La3Hf6Zn2N4 (space group R-3m); ML-r2SCAN meta-GGA; predicted energy band gap 0.0 eV
Si11 Zn5 (space group P1, #1), V_Si; ML-DD-RSH-CAM (remark: further charges may be stable); charge-state transition level (1+/0) referenced to the VBM 0.2 eV
Al1 Ge2 Mg2 P5 (space group P2_1, #4); ML-r2SCAN meta-GGA; effective mass of electrons 0.5 mₑ
Be1 Cs1 Fe4 Sn1 (space group Imm2, #44); ML-DFT (PBEsol); compression modulus 45 GPa
FeAl6 (001) (Cmcm) on top of Si3Ge (110) (P-4m2) [diamond structure (100)], fit 3; ML-r2SCAN+rVV10 with HSE06 band edges (remark: this method failed a lab check); Schottky barrier height for electrons 0.4 eV
Al (001) in contact with CrB-type VB (101); ML-r2SCAN+rVV10 (remark: this method failed a lab check); W_sep 3.4 J/m2
Mg2 Mn1 O5 Ti1 (space group Ima2, #46); ML-r2SCAN+U; effective mass of electrons 2.4 mₑ
F4 Ge6 H2 In1 N2 S4 (space group Cmcm, #63); ML-r2SCAN+rVV10; effective mass of electrons 1.2 mₑ